Surrogate-model predictions

P4/nmm HfSiS(001) on P-3m1 BaMg2P2(10-11) by surrogate r2SCAN+rVV10 (remark: this method failed a lab check: work of separation) => work of separation 0.46 J/m²
hexagonal Tc (10-10) on orthorhombic Sr3Sn2O7 (100) by surrogate r2SCAN+rVV10 (remark: this method failed a lab check: work of separation) => work of separation 1.3 J/m²
tetragonal Cu2CdSiTe4 (001) on cuprite Cu2O (110) by surrogate r2SCAN+rVV10 => work of separation 1.24 J/m²
monoclinic Pt6Si5 (001) on cubic ZnSe2 (110) by surrogate r2SCAN+rVV10 (remark: this method failed a lab check: work of separation) => work of separation 1.44 J/m²
P63/m Ti3Se4(11-20) on Pnma Ni2Si(101) by surrogate r2SCAN+rVV10 => work of separation 1.59 J/m²
interface between Ti (0001) and diamond-type C (111) by surrogate r2SCAN+rVV10 (remark: this method failed its lab check) => work of separation 3.52 J/m²
hexagonal Co (0001) on rock-salt InTe (111) by surrogate r2SCAN+rVV10 => work of separation 1.71 J/m²
orthorhombic W2C (101) on B20 PdGa (111) by surrogate r2SCAN+rVV10 => work of separation 3.66 J/m²
P63/mmc BN(0001) on Pnnm RuP2(001) by surrogate r2SCAN+rVV10 => work of separation 0.46 J/m²
hexagonal Pt2Si3 (10-10) on orthorhombic YCuS2 (100) by surrogate r2SCAN+rVV10 (remark: this method failed a lab check: work of separation) => work of separation 0.87 J/m²
orthorhombic ZrPtGe (100) on tetragonal FePt (100) by surrogate r2SCAN+rVV10 => work of separation 4.61 J/m²
tetragonal WB (001) on cubic MgAu (110) by surrogate r2SCAN+rVV10 => work of separation 2.46 J/m²
rutile RuO2 (100) on fcc Cu (111) by surrogate r2SCAN+rVV10 => work of separation 2.03 J/m²
Pm-3m Cu3Au(111) on R-3m Sr3P2O8(0001) by surrogate r2SCAN+rVV10 (remark: this method failed a lab check: work of separation) => work of separation 0.6 J/m²
interface between Be (0001) and HfGeO4 (001) by surrogate r2SCAN+rVV10 (remark: this method failed a lab check: a work of adhesion's change between two substrates) => work of separation 1.28 J/m²
orthorhombic VB (111) on hexagonal Ho (10-10) by surrogate r2SCAN+rVV10 => work of separation 3.43 J/m²